Machine-learning estimates, not calculations

At the ML-estimated HSE level, the Mn_i-Na_i associate in diamond cubic silicon (Fd-3m) shows a binding energy (positive if they attract) (Fermi level at mid-gap) of -0.05 eV.
At the ML-predicted HSE level, the Ga_Ti-Co_i associate in antiferrodistortive strontium titanate shows a binding energy (positive if they attract) (Ga_Ti(0) + Co_i(+3) → Ga_Ti–Co_i(+3)) of 0.46 eV.
At the surrogate HSE level, the C_O-Ge_Zn associate in wurtzite zinc oxide shows a binding energy (positive if they attract) (C_O(-1) + Ge_Zn(+1) → C_O–Ge_Zn(0)) of 2.11 eV.
According to surrogate HSE, the Ag_Ga-Ga_Zn associate in monoclinic IGZO (P2/m) (an ordered alloy) has a binding energy (positive if they attract) (Fermi level at the conduction band's bottom) of 0.84 eV.
At the estimated HSE level, the Al_C-Cr_i associate in 4H-silicon carbide (P63mc) shows a binding energy (positive if they attract) (between neutral defects) of 2.32 eV.
At the surrogate HSE level, Ti on Si's site next to Y on Si's site in Si2N2O (Cmc21) shows a binding energy (positive if they attract) (between neutral defects) of 0.47 eV.
According to ML-estimated HSE, Zn on Al's site next to interstitial Fe in alpha-Al2O3 (R-3c) has a binding energy (positive if they attract) (Zn_Al(-1) + Fe_i(+2) → Zn_Al–Fe_i(+1)) of 1.29 eV.
According to estimated HSE, the Cu_Zr-Zn_Si associate in zircon (ZrSiO4) has a binding energy (positive if they attract) (Cu_Zr(-1) + Zn_Si(-1) → Cu_Zr–Zn_Si(-2)) of 0.62 eV.
According to ML-estimated HSE, the S_O-Li_i associate in C-type scandium oxide has a binding energy (positive if they attract) (S_O(0) + Li_i(+1) → S_O–Li_i(+1)) of 0.17 eV.
According to surrogate HSE, the v_Hf-Cu_i associate in monoclinic hafnium oxide (P21/c) has a binding energy (positive if they attract) (between neutral defects) of 6.87 eV.
At the ML-predicted HSE level, Si on Zr's site next to Ta on Hf's site in HfZrO4 (Pc) (an ordered alloy) shows a binding energy (positive if they attract) (Si_Zr(+1) + Ta_Hf(+1) → Si_Zr–Ta_Hf(+2)) of 0.13 eV.
At the ML-estimated HSE level, the Sc_Ga-Cu_i associate in zinc-blende gallium arsenide shows a binding energy (positive if they attract) (Fermi level at the valence band's top) of 0.19 eV.
According to estimated HSE, the Mg_Zn-v_S associate in zinc-blende ZnS (F-43m) has a binding energy (positive if they attract) (Mg_Zn(0) + v_S(-2) → Mg_Zn–v_S(-2)) of 0.28 eV.
At the ML-HSE level, the Mg_Al-v_As associate in zinc-blende aluminum arsenide shows a binding energy (positive if they attract) (Fermi level at mid-gap) of 1.12 eV.
At the ML-estimated HSE level, the As_Si-Cu_i associate in zinc-blende Si0.5Ge0.5 (F-43m) (an ordered alloy) shows a binding energy (positive if they attract) (As_Si(+1) + Cu_i(+1) → As_Si–Cu_i(+2)) of -0.27 eV.
According to ML-HSE, the As_O-Nb_Ga associate in β-gallium oxide (C2/m) has a binding energy (positive if they attract) (between neutral defects) of 1.66 eV.
According to estimated HSE, the Fe_B-Li_i associate in zinc-blende boron arsenide has a binding energy (positive if they attract) (Fe_B(-1) + Li_i(+1) → Fe_B–Li_i(0)) of 0.93 eV.
According to estimated HSE, the S_N-Li_i associate in hexagonal gallium nitride has a binding energy (positive if they attract) (Fermi level at the conduction band's bottom) of -0.42 eV.
According to surrogate HSE, the Be_Si-Br_O associate in alpha-quartz silica has a binding energy (positive if they attract) (Be_Si(+1) + Br_O(+1) → Be_Si–Br_O(+2)) of 2.5 eV.
At the ML-predicted HSE level, the P_Hf-Cu_i associate in hafnon (hafnium silicate) shows a binding energy (positive if they attract) (P_Hf(-2) + Cu_i(-1) → P_Hf–Cu_i(-3)) of 2.69 eV.
At the estimated HSE level, the Mo_In-Na_i associate in CuAu-type In0.5Ga0.5As (an ordered alloy) shows a binding energy (positive if they attract) (Fermi level at mid-gap) of -0.16 eV.
At the surrogate HSE level, the Ga_O-Na_Ti associate in anatase (titanium dioxide) shows a binding energy (positive if they attract) (Ga_O(+5) + Na_Ti(-1) → Ga_O–Na_Ti(+4)) of 1.91 eV.
According to ML-predicted HSE, the Hf_Si-K_i associate in β-silicon nitride has a binding energy (positive if they attract) (Hf_Si(0) + K_i(+1) → Hf_Si–K_i(+1)) of 0.3 eV.
At the surrogate HSE level, Al on W's site next to Ga on W's site in 2H-WSe2 (P63/mmc) shows a binding energy (positive if they attract) (Al_W(-1) + Ga_W(-1) → Al_W–Ga_W(-2)) of 0.18 eV.